Estimated by a model fitted to DFT

{"compound": "hexagonal La2O3", "space_group": "P-3m1", "system": "Na atom at an interstitial site beside a P_O substitution", "method": "ML-predicted HSE06", "remark": "shallow levels aren't counted", "transition level above valence band (0/-2) [eV]": 5.16}
{"compound": "wurtzite AlN", "system": "nearest-neighbor pair of interstitial chromium and boron at an aluminum site", "method": "ML-estimated HSE06", "remark": "shallow levels aren't counted", "+2/+1 ionization level above the VBM [eV]": 2.2}
{"compound": "θ-Al2O3", "system": "nearest-neighbor pair of a Ge_Al substitution and Ba at an Al site", "method": "ML-estimated HSE06", "remark": "shallow levels aren't counted", "+1/0 charge-state transition energy above the VBM [eV]": 1.18}
{"compound": "rock-salt MgO", "system": "Ge_Mg-N_O complex", "method": "ML-predicted HSE06", "remark": "shallow levels aren't counted", "E(+1/-1) − E_VBM [eV]": 5.03}
{"compound": "wurtzite ZnO", "space_group": "P63mc", "system": "Cu on Zn's site next to interstitial C", "method": "ML-predicted HSE06", "remark": "shallow levels aren't counted", "ε(+1/0) above the valence band maximum [eV]": 1.72}
{"compound": "HfZrO4", "space_group": "Pc", "system": "nearest-neighbor pair of Se in place of one O atom and B at a Hf site, an ordered alloy", "method": "ML-predicted HSE06", "remark": "shallow levels aren't counted", "+7/+5 ionization level above the VBM [eV]": 0.6}
{"compound": "4H-SiC", "system": "interstitial C adjacent to substitutional Sn on the C site", "method": "ML-estimated HSE06", "remark": "shallow levels aren't counted", "thermodynamic charge transition level (+1/0) from the valence band [eV]": 1.75}
{"compound": "zinc-blende GaAs", "system": "Mg on Ga's site next to Ta on Ga's site", "method": "ML-predicted HSE06", "remark": "shallow levels aren't counted", "position of the 0/-1 level above the VBM [eV]": 1.22}
{"compound": "bixbyite In2O3", "space_group": "Ia-3", "system": "first-neighbour pair formed by the H_i defect and the I_O substitutional defect", "method": "surrogate HSE06", "remark": "shallow levels aren't counted", "transition level above valence band (+4/+2) [eV]": 0.28}
{"compound": "Si-I", "system": "extra Cl atom between lattice sites next to Ca occupying one Si site", "method": "estimated HSE06", "remark": "shallow levels aren't counted", "ε(0/-1) − E_V [eV]": 0.67}
{"compound": "h-BN", "system": "carbon in place of one nitrogen atom next to an iron atom at an interstitial site", "method": "ML-HSE06", "remark": "shallow levels aren't counted", "ε(0/-1) referenced to the valence band edge [eV]": 5.01}
{"compound": "ceria (CeO2)", "system": "Cl substituting for O paired with P on the Ce site", "method": "estimated HSE06", "remark": "shallow levels aren't counted", "transition level above valence band (0/-2) [eV]": 3.19}